* NiSi2–AlGaN2 (0001) interface: ML-r²SCAN with HSE06 band edges (remark: this method failed a lab check) electron Schottky barrier 1.35 eV
* PtGe–6H-SiC (0001) interface: ML-r²SCAN with HSE06 band edges (remark: this method failed a lab check) electron Schottky barrier 1.55 eV
* ZrB12–Si (111) interface, with interfacial Pd: ML-r²SCAN with HSE06 band edges (remark: this method failed a lab check) electron Schottky barrier 0.47 eV
* CoAl–4H-SiC (000-1) interface: ML-r²SCAN with HSE06 band edges (remark: this method failed a lab check) electron Schottky barrier 1.10 eV
* LaNi3 on Si(001): ML-r²SCAN with HSE06 band edges (remark: this method failed a lab check) electron Schottky barrier 0.30 eV
* VIr3–c-BN (110) interface: ML-r²SCAN with HSE06 band edges (remark: this method failed a lab check) electron Schottky barrier 3.26 eV
* Mg3La–c-BN (001) interface: ML-r²SCAN with HSE06 band edges (remark: this method failed a lab check) electron Schottky barrier 3.22 eV
* LaSi–In2AsP (001) interface: ML-r²SCAN with HSE06 band edges (remark: this method failed a lab check) electron Schottky barrier -0.34 eV
* ZrZn2–F-terminated diamond (110) interface: ML-r²SCAN with HSE06 band edges (remark: this method failed a lab check) electron Schottky barrier 0.59 eV
* Ti5Sn3 on GaN(000-1): ML-r²SCAN with HSE06 band edges (remark: this method failed a lab check) electron Schottky barrier 0.84 eV
* MgEr–GaN (0001) interface: ML-r²SCAN with HSE06 band edges (remark: this method failed a lab check; 4f levels left out) electron Schottky barrier 0.70 eV
* NiP–AlP (001) interface: ML-r²SCAN with HSE06 band edges (remark: this method failed a lab check) electron Schottky barrier 0.83 eV
* V3Ru–GaN (000-1) interface: ML-r²SCAN with HSE06 band edges (remark: this method failed a lab check) electron Schottky barrier 1.02 eV
* HfAl3–O-terminated diamond (111) interface: ML-r²SCAN with HSE06 band edges (remark: this method failed a lab check) electron Schottky barrier 3.05 eV
* Y2C–ZnS (001) interface: ML-r²SCAN with HSE06 band edges (remark: this method failed a lab check) electron Schottky barrier 0.69 eV
* Mo2N–ZnS (001) interface: ML-r²SCAN with HSE06 band edges (remark: this method failed a lab check) electron Schottky barrier 1.34 eV
* TaAl3–Si (111) interface: ML-r²SCAN with HSE06 band edges (remark: this method failed a lab check) electron Schottky barrier 0.52 eV
* LaSn3 on AlN(0001): ML-r²SCAN with HSE06 band edges (remark: this method failed a lab check) electron Schottky barrier 2.33 eV
* InBi–AlN (10-10) interface: ML-r²SCAN with HSE06 band edges (remark: this method failed a lab check) electron Schottky barrier 2.71 eV
* YIn on Si(001), with segregated Sn: ML-r²SCAN with HSE06 band edges (remark: this method failed a lab check) electron Schottky barrier 0.17 eV
* Ca–β-Ga2O3 (-201) interface: ML-r²SCAN with HSE06 band edges (remark: this method failed a lab check) electron Schottky barrier -0.29 eV
* Hf5Si3–β-Ga2O3 (001) interface: ML-r²SCAN with HSE06 band edges (remark: this method failed a lab check) electron Schottky barrier -0.06 eV
* ScSn2–Ge (111) interface: ML-r²SCAN with HSE06 band edges (remark: this method failed a lab check) electron Schottky barrier 0.33 eV
* EuSi2–Si (110) interface: ML-r²SCAN with HSE06 band edges (remark: this method failed a lab check) electron Schottky barrier 0.62 eV
* AuGa2–InAlP2 (001) interface: ML-r²SCAN with HSE06 band edges (remark: this method failed a lab check) electron Schottky barrier 1.26 eV
* Ti3Rh5–ZnO (10-10) interface: ML-r²SCAN with HSE06 band edges (remark: this method failed a lab check) electron Schottky barrier -0.16 eV
* Yb3Ge5–α-Ga2O3 (0001) interface: ML-r²SCAN with HSE06 band edges (remark: this method failed a lab check) electron Schottky barrier 0.29 eV
* WB–InGaP2 (110) interface: ML-r²SCAN with HSE06 band edges (remark: this method failed a lab check) electron Schottky barrier 0.69 eV
* Ca5Si3–ZnO (0001) interface: ML-r²SCAN with HSE06 band edges (remark: this method failed a lab check) electron Schottky barrier -0.51 eV
* Ti5Sn3 on Si(111), with segregated Y: ML-r²SCAN with HSE06 band edges (remark: this method failed a lab check) electron Schottky barrier 0.23 eV
* NbCrN–diamond (111) interface: ML-r²SCAN with HSE06 band edges (remark: this method failed a lab check) electron Schottky barrier 4.23 eV
* IrSn on c-BN(110): ML-r²SCAN with HSE06 band edges (remark: this method failed a lab check) electron Schottky barrier 2.77 eV